Estimated by a model fitted to DFT

| Formula | Theory | Remark | Work of separation per unit area [J/m²] |
|---|---|---|---|
| Co2MnAl(110) [Fm-3m] deposited on CuGaS2(101) [I-42d] | estimated r2SCAN+rVV10 | this method failed a lab check: work of separation | 1.8 |